Formula, Symmetry, Case, Functional, Work function [eV]
CsNiPaS3, P21/m, (001)-oriented surface, ML-r2SCAN meta-GGA, 1.53
GeTe4Pd6Au7, C2, (101)-oriented surface, ML-r2SCAN meta-GGA, 4.92